Ta2Ni on GaN(10-10); ML-r²SCAN with HSE06 band edges (remark: this method failed a lab check); n-type SBH 0.69 eV
Gd3Si5 on InGaP2(110); ML-r²SCAN with HSE06 band edges (remark: this method failed a lab check; 4f levels left out); n-type SBH 0.71 eV